Predictions of a model fitted to DFT for real and hypothetical materials (not simulated directly):

We ran ML-r2SCAN on La3Au2In4 (C2/m, No. 12) and found that its ε″ (interband, 5 eV) is 7.69.

When La5InGa2 (Pbam) is calculated with ML-r2SCAN, the ε″ (interband, 5 eV) is 6.30.

When CaAu5Nb2 (Immm, No. 71) is calculated with ML-r2SCAN, the ε″ (interband, 5 eV) is 7.86.

When CuAg7 (Fm-3m) is calculated with ML-r2SCAN, the ε″ (interband, 5 eV) is 3.95.

We ran ML-r2SCAN on CaV2NP (Cmcm, No. 63) and found that its ε″ (interband, 5 eV) is 6.88.

We ran ML-r2SCAN on Zr2Ni6Al5 (Pm-3) and found that its ε″ (interband, 5 eV) is 9.2.

We ran ML-r2SCAN on La4PdZn3 (P4/mmm, No. 123) and found that its ε″ (interband, 5 eV) is 7.12.

We ran ML-r2SCAN+rVV10 on Sc4GaTe3 (Cmmm, No. 65) and found that its ε″ (interband, 5 eV) is 8.38.

We ran ML-r2SCAN on Am3FePd4S10 (Immm, No. 71) and found that its ε″ (interband, 5 eV) is 6.33.

When SrAgBa (P2_1/c, No. 14) is calculated with ML-r2SCAN, the ε″ (interband, 5 eV) is 2.32.

When copper disulphide (Pa-3, No. 205) is calculated with ML-r2SCAN, the ε″ (interband, 5 eV) is 5.58.

We ran ML-r2SCAN on Nb4SiHf2 (Cmcm, No. 63) and found that its ε″ (interband, 5 eV) is 11.3.

When Ga14ReRh14Cl6F7 (P63/mmc) is calculated with ML-r2SCAN+rVV10, the ε″ (interband, 5 eV) is 5.41.

When Al6CrCo6Si2 (Cmmm, No. 65) is calculated with ML-r2SCAN, the ε″ (interband, 5 eV) is 11.0.

We ran ML-r2SCAN on YVZn10 (Pmmm) and found that its ε″ (interband, 5 eV) is 7.27.

We ran ML-r2SCAN on Ir8CuZnB6 (Pmmm, No. 47) and found that its ε″ (interband, 5 eV) is 10.2.

We ran ML-r2SCAN on Co23Ni6 (Fm-3m) and found that its ε″ (interband, 5 eV) is 4.37.

We ran ML-r2SCAN on Ca4PdIr2 (Ibam, No. 72) and found that its ε″ (interband, 5 eV) is 4.59.

When TiGaPdZn (I-4m2) is calculated with ML-r2SCAN, the ε″ (interband, 5 eV) is 11.2.

We ran ML-r2SCAN on Zn2SF (Imma, No. 74) and found that its ε″ (interband, 5 eV) is 4.09.

We ran ML-r2SCAN on Y2Pd2Al3 (Cmcm, No. 63) and found that its ε″ (interband, 5 eV) is 7.44.

We ran ML-r2SCAN on La10Ti6In5Ga3Co2 (Cmmm) and found that its ε″ (interband, 5 eV) is 6.86.

When Y6Rh2Sb3Se (C2/m) is calculated with ML-r2SCAN, the ε″ (interband, 5 eV) is 9.0.

We ran ML-r2SCAN on Sc3RhO (Cmcm, No. 63) and found that its ε″ (interband, 5 eV) is 7.53.

We ran ML-r2SCAN on BaSc5Zn4 (P4/mmm) and found that its ε″ (interband, 5 eV) is 5.90.

When Rh2SiC2 (I4/mmm, No. 139) is calculated with ML-r2SCAN, the ε″ (interband, 5 eV) is 8.32.

When Al6Co15GeB3 (P-42m, No. 111) is calculated with ML-r2SCAN, the ε″ (interband, 5 eV) is 8.6.

We ran ML-r2SCAN on Ag3Ga (R-3m, No. 166) and found that its ε″ (interband, 5 eV) is 3.63.

We ran ML-r2SCAN on NiRh4ZnAs2 (P4/mmm) and found that its ε″ (interband, 5 eV) is 7.10.

We ran ML-r2SCAN on MgAg4P2 (R-3m, No. 166) and found that its ε″ (interband, 5 eV) is 7.36.

When Ca2CuZn3Al4 (P-4m2, No. 115) is calculated with ML-r2SCAN, the ε″ (interband, 5 eV) is 5.04.

We ran ML-r2SCAN on Sc3MgPt2 (Pmc2_1, No. 26) and found that its ε″ (interband, 5 eV) is 9.4.